Surrogate-model predictions

cubic HfO2(110) grown on CsPbF3(110) | estimated r²SCAN+rVV10 | work of separation (WoS) 1.1 J m⁻²
ZrS(001) grown on GeAsSe(001) | estimated r²SCAN+rVV10 (remark: this method failed a lab check: work of separation) | work of separation (WoS) 0.7 J m⁻²
Y(0001)/anti-anatase-structured Mo2N(100) interface | estimated r²SCAN+rVV10 (remark: this method has passed no lab check, and failed one on pairs that react) | interfacial cleavage energy 2.9 J m⁻²
Fd-3m LaRh2(111) on Pmmn Ag3Sn(100) | estimated r²SCAN+rVV10 | work of separation (WoS) 2.2 J m⁻²